Approximate values from a learned model (not first-principles results)

We ran ML-r2SCAN on Mg1 O3 Ti1 (space group Pbca, orthorhombic) and found that its shear modulus G is 80 GPa.